Learned estimates of DFT results for real and hypothetical materials:

Calculations on the InxGa1−xAs (x = 0.125)–InxGa1−xP (x = 0.5) heterointerface, coherently strained to (001)-oriented InP with ML-HSE06 + spin-orbit coupling (remark: this method failed a lab check) yield a conduction band offset (In0.5Ga0.5P relative to In0.125Ga0.875As) of 0.40 eV. With ML-r2SCAN, we obtain for the (001) surface of Cr2W2Se3 [C2/m] an E_vac − EF of 4.34 eV.